## Ca$_{3}$Ga$_{2}$O$_{6}$ (space group I4/mmm, No. 139), Ga/Ca site exchange, charge: 0
ML-DFT (r2SCAN) results
energy required to interchange two atoms on nearby lattice sites: 2.25 eV

## Ba$_{2}$YSbTe$_{5}$ (space group P2$_{1}$/m, No. 11)
ML-DFT (r2SCAN) results
ε$_{elec}$ from r2SCAN: 9.6